Estimates for ideal, clean interfaces

| formula | theory | remark | work of separation [J/m^2] |
|---|---|---|---|
| GaSb (111)A grown on MgAl2C2 (0001) | surrogate r2SCAN+rVV10 | - | 0.84 |
| ScS (100) grown on LiF (100) | surrogate r2SCAN+rVV10 | this method failed a lab check: work of separation | 0.33 |
| SnTe (100) grown on SiO2 (110) [I-42d] | surrogate r2SCAN+rVV10 | - | 0.78 |
| RbLuS2 (10-11) grown on SmSF (001) | surrogate r2SCAN+rVV10 | - | 0.35 |
| Pnma PtGe(101) on I4/mcm Mo2B(101) | surrogate r2SCAN+rVV10 | - | 3.61 |
| Pm-3m YPt3(100) on P4/mbm V3B2(110) | surrogate r2SCAN+rVV10 | - | 5.56 |
| Pt(111) on TaN-ended Ta2N(10−11) (ε-Fe2N structure) | surrogate r2SCAN+rVV10 | this method has passed no lab check, and failed one on pairs that react | 3.88 |
| NbP (001) grown on WSi2 (110) | surrogate r2SCAN+rVV10 | - | 4.85 |